According to ML-r2SCAN+rVV10, amorphous Zr₃₃.₄K₄.₆O₄₇.₇N₁₄.₃ (remark: a learned potential made the glass) has a volumetric mass density of 5.28 g cm⁻³.